Learned estimates of DFT results for possibly hypothetical materials:

[ML-r2SCAN] amorphous Ti25.7Zr7.7O66.7 (remark: a learned potential made the glass): static relative permittivity = 30
[ML-r2SCAN+rVV10] Y2CdTe4 [Pnma]: estimated band gap E_g = 1.4 eV
[ML-r2SCAN] IrCr2Rh8 [C2/m]: incompressibility = 253 GPa
[ML-r2SCAN+rVV10] Co(0001) on CaF2(110) (fluorite structure) (remark: this method failed a lab check): work of separation (WoS) = 0.5 J m-2
[ML-r2SCAN] GaMo(001) surface [P4/nmm]: r²SCAN adsorption energy of NH3 = -0.6 eV
[ML-r2SCAN+rVV10] hexagonal GaN (11-20) on top of ThN (100) (remark: this method failed a lab check): work of interfacial separation = 2.4 J m-2
[ML-HSE06] amorphous arsenic-antimony-selenium-sulfur (11 at.% As, 23 at.% Sb, 51 at.% Se and 15 at.% S) (remark: a learned potential made the glass): estimated gap without tail states = 1.8 eV
[ML-r2SCAN] CrCuTe [Pnma], Cr_Cu + Cu_Cr antisite pair, charge: 0: close anti-site pair energy = 1.3 eV
[ML-BEEF-vdW, on RPBE's structures] Pt5C4O2(0001) surface [P-3m1]: H adsorption energy (BEEF-vdW) = -0.6 eV
[ML-PBEsol] YRhO2 [R-3m]: ρ(300 K) = 13 μΩ·cm
[ML-r2SCAN] CaFe2SiPd2O8 [Pm]: mean κ_lat at room temperature with no phonon–isotope scattering (r2SCAN phonon BTE) = 5 W/m·K
[an ML model of the study of adsorption in HSE06+D4 (starting from r2SCAN's structures)] RuMo4(10-11) surface [R-3m]: energy of adsorption of CH3 from the D4-corrected HSE06 hybrid functional = -0.2 eV